Y2ZrTiRe6Ir2 [Cmmm] was studied in ML-DFT-r2SCAN, where its predicted band gap equals 0.00 eV. Within ML-DFT-r2SCAN, triclinic Ti$_3$Mn$_3$AlPd$_2$C$_4$ [P1] is found to have a predicted band gap of 0.00 eV. Within ML-r2SCAN+U, rhombohedral In$_3$WO$_6$ [R3] is found to have a predicted band gap of 0.35 eV. Within ML-DFT-r2SCAN, Cu2PdS3 [Cc] is found to have a predicted band gap of 0.00 eV.